Surrogate-model predictions

surrogate r²SCAN+rVV10 run on Amm2 KNbO3(100) on Fd-3m Si(110) finished: ideal work of separation (W_sep) = 0.9 J/m2
surrogate r²SCAN+rVV10 run on Pnnm Zr2Se(100) on Pm-3m VRh3(110) finished: ideal work of separation (W_sep) = 3.1 J/m2
surrogate r²SCAN+rVV10 run on P4mm BaTiO3(100) covered by P-3m1 SrZn2As2(10-11) finished: ideal work of separation (W_sep) = 1.19 J/m2
surrogate r²SCAN+rVV10 run on F-43m GaP(110) covered by Fm-3m Ni(111) (remark: this method failed a lab check: work of separation) finished: ideal work of separation (W_sep) = 2.55 J/m2
surrogate r²SCAN+rVV10 run on Fd-3m C(111) covered by Fm-3m ErSb(100) (remark: this method failed a lab check: work of separation) finished: ideal work of separation (W_sep) = 2.9 J/m2
surrogate r²SCAN+rVV10 run on K(110) on HfO2(001) (tetragonal zirconia structure) (remark: this method failed a lab check: a work of adhesion's change between two substrates) finished: separation work = 0.76 J/m2
surrogate r²SCAN+rVV10 run on Fm-3m Ir2P(111) on C2/c LaNbO4(22-1) (remark: this method failed a lab check: work of separation) finished: ideal work of separation (W_sep) = 1.14 J/m2
surrogate r²SCAN+rVV10 run on Pnma ZrPtGe(101) covered by Pnma Co2Si(001) finished: ideal work of separation (W_sep) = 3.55 J/m2
surrogate r²SCAN+rVV10 run on Pm-3n Nb3Sn(110) covered by I4/mmm WSi2(001) finished: ideal work of separation (W_sep) = 4.96 J/m2
surrogate r²SCAN+rVV10 run on Im-3m Li(110) covered by I4/mcm Nb5Ge3(101) finished: ideal work of separation (W_sep) = 2 J/m2
surrogate r²SCAN+rVV10 run on P4/mbm YB4(100) covered by Cmcm Y3Ge4(001) finished: ideal work of separation (W_sep) = 1.96 J/m2
surrogate r²SCAN+rVV10 run on Pm-3m MgPd(110) covered by Pm-3m SmRh(111) finished: ideal work of separation (W_sep) = 2.54 J/m2
surrogate r²SCAN+rVV10 run on Pm-3m ThTe(110) on I4/mmm Th2N2Te(103) (remark: this method failed a lab check: work of separation) finished: ideal work of separation (W_sep) = 1.07 J/m2
surrogate r²SCAN+rVV10 run on I41md NbP(103) covered by Pnma HfSi(110) finished: ideal work of separation (W_sep) = 2.68 J/m2
surrogate r²SCAN+rVV10 run on Cmcm ScSi(111) covered by Im-3m Ta(100) finished: ideal work of separation (W_sep) = 3.23 J/m2
surrogate r²SCAN+rVV10 run on P63/mmc Dy(0001) covered by P4/mmm FeNi(101) finished: ideal work of separation (W_sep) = 3.39 J/m2
surrogate r²SCAN+rVV10 run on P63/mmc Cd(0001) on Fd-3m YNi2(111) finished: ideal work of separation (W_sep) = 2.36 J/m2
surrogate r²SCAN+rVV10 run on P-3m1 Ge2As2Te5(0001) covered by Pnma Cr3C(010) (remark: this method failed a lab check: work of separation) finished: ideal work of separation (W_sep) = 2.63 J/m2
surrogate r²SCAN+rVV10 run on I4/mmm Ba2SnO4(001) covered by P21/c As2Se3(010) finished: ideal work of separation (W_sep) = 0.42 J/m2
surrogate r²SCAN+rVV10 run on Fm-3m HfC(100) on P-31m Ta2N(10-10) finished: ideal work of separation (W_sep) = 2.96 J/m2
surrogate r²SCAN+rVV10 run on I41md NbAs(001) covered by P4/mmm Sr2Nb5O9(001) finished: ideal work of separation (W_sep) = 2.47 J/m2
surrogate r²SCAN+rVV10 run on P-3m1 Nd2O3(0001) covered by I4/mmm Y2BiO2(101) (remark: this method failed a lab check: work of separation) finished: ideal work of separation (W_sep) = 1.34 J/m2
surrogate r²SCAN+rVV10 run on Ag(111) deposited on WO2(100) (remark: this method has passed no lab check, and failed one on pairs that react) finished: separation work = 1.12 J/m2
surrogate r²SCAN+rVV10 run on P21/c La2Si2O7(011) covered by Pnma CaTiO3(010) finished: ideal work of separation (W_sep) = 1.26 J/m2
surrogate r²SCAN+rVV10 run on P42/mnm ZnF2(110) covered by C2/m NbTe2(10-1) (remark: this method failed a lab check: work of separation) finished: ideal work of separation (W_sep) = 0.28 J/m2
surrogate r²SCAN+rVV10 run on Cmcm CaPtO3(110) covered by R-3m Sr3P2O8(01-12) finished: ideal work of separation (W_sep) = 1.63 J/m2
surrogate r²SCAN+rVV10 run on Fd-3m MgIn2S4(100) covered by Pm-3m LaSn3(100) (remark: this method failed a lab check: work of separation) finished: ideal work of separation (W_sep) = 1.33 J/m2
surrogate r²SCAN+rVV10 run on I41md NbP(101) on Im-3m Mo(110) finished: ideal work of separation (W_sep) = 4.34 J/m2
surrogate r²SCAN+rVV10 run on Pm-3m TiRu(110) on Pm-3m Sc3InN(100) finished: ideal work of separation (W_sep) = 3.65 J/m2
surrogate r²SCAN+rVV10 run on I-4 Ni3P(110) on Fm-3m Ag(110) finished: ideal work of separation (W_sep) = 1.96 J/m2
surrogate r²SCAN+rVV10 run on I4/mmm Gd2BiO2(001) covered by Pm-3m MgPd(100) finished: ideal work of separation (W_sep) = 2.82 J/m2
surrogate r²SCAN+rVV10 run on Cmcm HfTe5(010) on Fm-3m Fe3Al(111) finished: ideal work of separation (W_sep) = 1.87 J/m2